Surrogate-model predictions for possibly hypothetical materials.

ML-DFT (r2SCAN) run on Y4Au3Bi in No. 25 finished: states at Fermi level with spin-orbit coupling = 0.60 per eV per atom